Estimates, from a fitted model

For each compound: ML-estimated band gap E_g [eV]; ML-estimated formation enthalpy [eV/atom]; ML-estimated Debye temperature Θ_D [kelvins]
Mo₃NaO₈Y = 1.45 -2.46 484
As₀.₉N₀.₁ [Pnnm, orthorhombic] = 0.87 0.06 244
AlCoS₇Tl₃ = 1.48 -0.52 186
InHg₄As₅.₇Br₀.₃ = 0.59 -0.04 168
N₆Si₆Sn₂Zn = 2.09 -0.57 519
CrFeS₆Tb₂ = 0.68 -1.54 325
Ba₄C₃Ca₂N₈ = 3.18 -0.95 291
GeH₃I = 4.55 -0.05 137
Ag₃Al₅Cs₆Te₁₂ = 2.25 -0.86 125
BrClSn [Pnma, orthorhombic] = 3.52 -1.00 150
B₃RbS₁₀V₂ = 1.52 -0.80 249
Al₆Hg₂K₁₂S₁₇ = 3.23 -1.39 217
Na2Hg3Se4 [Ibam] = 1.57 -0.57 148
BiEuO₉Te₂ = 3.06 -1.73 333
AlAsMgO₄ = 4.82 -2.62 467
BaCu₂Ge₀.₆Sn₀.₄Se₄ = 1.68 -0.84 226